formula; space group; case; theory; remark; result
hexagonal GaTi4SbN2; P-6m2, No. 187; -; ML-r2SCAN; -; shear modulus 86 GPa
orthorhombic Rh5Ca2Ba3; Cmcm, No. 63; -; ML-r2SCAN; -; predicted band gap 0.00 eV
tetragonal Na2VO8P2; P4bm, No. 100; -; ML-r²SCAN+U; -; predicted band gap 2.74 eV
orthorhombic Cu2RbCl3; Pmm2, No. 25; -; ML-HSE06; -; predicted band gap 2.93 eV
trigonal LuAgO2; P3m1, No. 156; Lu(i) defect, under the most favorable growth conditions for the defect; ML-r²SCAN with HSE06 band edges; further charges may be stable; formation energy with Fermi level in mid gap 5.72 eV
Zn6InGe; P4/mmm; -; ML-r2SCAN; -; bulk modulus 71 GPa
rhombohedral Sr3TeS6; R-3, No. 148; Sm(Sr) defect, under the most favorable growth conditions for the defect; ML-r²SCAN with HSE06 band edges; further charges may be stable; formation energy with Fermi level in mid gap 0.48 eV
Pt3In–silicon (110) interface; -; -; ML-r2SCAN; -; interface energy -1.28 J/m²
rhodium–aluminum nitride (000-1) interface; -; -; ML-r²SCAN with HSE06 band edges; this method failed a lab check; electron barrier 3.23 eV
bcc niobium; -; Al at infinite dilution; ML-r2SCAN; -; heat of solution from its element -0.75 eV
rhombohedral Rh3Hf2Cu2; R-3m, No. 166; -; ML-r2SCAN; -; predicted band gap 0.00 eV
monoclinic BiCo2Ti8; C2/m, No. 12; (20-1) face; ML-r2SCAN; -; work function 3.79 eV
rhombohedral Ru3VTb2; R-3m, No. 166; -; ML-r2SCAN; -; resistivity at 300 K 32.4 μΩ cm
cubic CoMgY4; F-43m, No. 216; -; ML-r2SCAN; -; shear modulus 22.1 GPa
Bi; R-3m; dilute Ga solute; ML-r²SCAN+rVV10; -; heat of solution from its element 0.59 eV
MgSe0.75Te0.25/In0.25Ga0.75As0.125P0.875 on GaSb(001); -; -; ML-HSE06 + spin-orbit coupling; this method failed a lab check; hole barrier from the first layer into the second -1.20 eV
TiP2O6; C2/m; (021) surface, from the bulk band edges; ML-HSE06; -; ionization potential 7.56 eV
rhombohedral AlSc3Te6; R3, No. 146; -; ML-HSE06; -; energy of formation -1.15 eV per atom
Ni2InAlO5; C2; at 300 K; ML-r²SCAN+U; -; isotopically pure lattice thermal conductivity 14.9 W/(m K)
monoclinic V2TaSbO10; P2_1/c, No. 14; -; ML-r²SCAN and HSE06; -; static permittivity 17.7
rhombohedral Sn3FeNb4Ta5Pr9; R-3m, No. 166; -; ML-r2SCAN; -; energy of formation -0.12 eV per atom
monoclinic Bi3Zr2Hf3Sb2; P2_1/c, No. 14; -; ML-r2SCAN; -; bulk modulus 95 GPa
tetragonal NbO5In; P4/n, No. 85; V(In) defect; ML-HSE06; further charges may be stable; transition level above valence band (0/-1) 1.48 eV
bismuth diselenide (100) grown on SrICl (001) (P4/nmm); -; -; ML-r²SCAN+rVV10; this method failed a lab check; work of separation 0.24 J/m²